To the reader: each result here is what a machine-learned model estimates the named functional would give, not a calculation or measurement. Some random noise has been added.

The surrogate r2SCAN+rVV10 data give the relaxed separation work (lower of the values for leaving the impurity on the film or on the substrate) for W(110) on rock salt-type HfC(001) with 12.8 atoms/nm² of F where the two meet (remark: this method has passed no lab check, and failed one on pairs that react) as 1.0 J/m².
For the pair dissociation energy (energy needed to split the neutral pair into isolated neutral defects) of the Cu interstitial in the first coordination shell of Zn at an interstitial site in Si, surrogate HSE06 yields about 0.7 eV.
Within the surrogate r2SCAN approximation, the bulk-to-interface transfer energy (dopant energy at the best interface site minus that in the semiconductor) for one Sc atom in an interstitial position sitting between the VSi2 film and the Ge(111) surface (remark: an idealized interface) takes the value -1.6 eV.
The predicted dopant segregation energy (best interface site relative to the semiconductor interior, negative if the interface is preferred) for the Sc_i defect where Ag (fcc) meets SiGe(001) (remark: an idealized interface), using surrogate r2SCAN, is about -1.97 eV.
In this work, the binding energy for the nearest-neighbour pair of the Cu_i defect and Re on the In sublattice in In0.5Ga0.5As, with In and Ga in alternate (001) planes (the real alloy is mostly random) (remark: all defects neutral) at the surrogate HSE06 level is about 0.5 eV.
Result for Se substituting for Ge at the junction of RhSi and Ge(110) (remark: an idealized interface), surrogate r2SCAN level, best-site segregation energy: -2.19 eV.
The surrogate r2SCAN+rVV10 number for the relaxed interfacial work of separation of Ir(111)/β-YF3-type YF3(111) with F at 1/4 monolayer coverage between film and substrate (remark: this method failed a lab check: a work of adhesion's change between two substrates) is 1.1 J/m2.
The neutral binding energy (referenced to the two isolated neutral defects, positive if pairing is favoured) for one Mn atom in an interstitial position and one Cu atom in an interstitial position side by side in fluorite CeO2, according to surrogate HSE06, is 0.9 eV.
System: an interface between TiPt3 and Si(110) containing interstitial Zr (remark: an idealized interface); functional: surrogate r2SCAN; dopant segregation energy (positive if the dopant prefers the semiconductor interior to every interface site): -2.5 eV.
Note that the surrogate r2SCAN dopant segregation energy (positive if the dopant prefers the semiconductor interior to every interface site) for interstitial Pd at the interface between ErSi and SiGe(001) (remark: an idealized interface) is about -2.75 eV.
With exchange and correlation described by surrogate HSE06, the pair binding energy for the first-neighbour pair formed by O occupying one F site and Br occupying one F site in CaF2 (remark: all defects neutral) is 0.3 eV.
The surrogate r2SCAN result for the separation energy per unit area (after relaxation, impurity kept on the side that minimizes the energy) of a film of Bi(0001) on Ti2N(101) (anti-rutile structure) with H at a coverage of 0.43 ML at the interface (remark: not checked against measurements) is 1.1 J/m2.
Here the neutral-pair binding energy (positive when the pair is more stable than its separate neutral parts) for one Cr atom in an interstitial position in the first coordination shell of substitutional In on the Ge site in rutile GeO2 is given by surrogate HSE06 as 3.85 eV.
Estimated interfacial segregation energy for an interface between amorphous SiO1.22N0.52 and Si(001) containing S on a host lattice site (remark: an idealized interface; a learned potential made the glass) (surrogate r2SCAN): about -1.91 eV.
The surrogate r2SCAN+rVV10 number for the work of separation after relaxation of Ir(111) bonded to TaN(001) (rock salt structure) with B at 0.13 monolayer coverage in between (remark: this method has passed no lab check, and failed one on pairs that react) is 4.1 J/m².
Next is the 1NN complex of the P-on-S substitution with an added Ag atom on top of the layer in monolayer MoS2, where surrogate HSE06 puts the pairing energy (isolated neutral defects minus neutral pair, positive if bound) at 2.48 eV.
